At the ML-DFT (r2SCAN) level, VCoW₄ (P1) shows an estimated electronic band gap of 0.00 eV.

According to ML-HSE06 with spin–orbit coupling, MgS0.5625Se0.4375/GaAs0.125Sb0.875 on GaSb(110) (remark: this method failed a lab check) has a valence band discontinuity ΔE_v (positive if higher in the first layer) of -2.29 eV.

According to ML-DFT (LDA), Rh₃P₂ (P4̄m2) has an estimated electronic band gap of 0.00 eV.

At the ML-DFT-PBEsol level, the (0001) surface of Zr5AuSn3 (P63/mcm) shows a surface energy σ of 1.68 J m-2.

At the ML-r²SCAN+rVV10 level, Se₆₆Zr₃₄ glass (remark: a learned potential made the glass) shows a modulus of elasticity of 45.9 GPa.

According to ML-DFT-PBEsol, TeNiB (Fmmm) has a ρ(300 K) of 32.6 μΩ·cm.

According to ML-DFT (r2SCAN), Ti₆IrC₄ (Cmcm) has an unscreened plasma frequency of 2.79 eV.

At the ML-r²SCAN+rVV10 level, Ge₀.₃₉Ti₀.₃₄Al₀.₂₇O₁.₈₆₅ glass (remark: a learned potential made the glass) shows an E_form of -2.62 eV per atom.